Machine-learning estimates, not calculations

We ran surrogate DFT-HSE06 on the Ga-Sn pair (Ga_{O}–Sn_{Si}) in quartz (silicon(IV) oxide) in No. 154 (remark: shallow levels aren't counted) and found that its ε(4+/3+) − Ev is 0.47 eV.
We ran ML-predicted DFT-HSE06 on Ti migration by the interstitial mechanism in ZrO2 in P21/c (monoclinic, charge 0) and found that its migration barrier is 2.36 eV.
When the complex formed by a substitutional Cu impurity at the Hf site and vanadium at an interstitial site in monoclinic hafnium(IV) oxide in No. 14 is calculated with ML-estimated DFT-HSE06, the binding energy (Cu_{Hf}³⁻ + vanadium_{i}¹⁺ ⇌ (Cu_{Hf}-vanadium_{i})²⁻, positive if bound) is 2.11 eV.
We ran estimated DFT-HSE06 on the Sn-Ta pair (Sn_{Ga}–Ta_{Zn}) in monoclinic InGaZnO4 (indium gallium zinc oxide) in No. 10 (chemically ordered alloy) (remark: shallow levels aren't counted) and found that its ε(3+/2+) − Ev is 2.38 eV.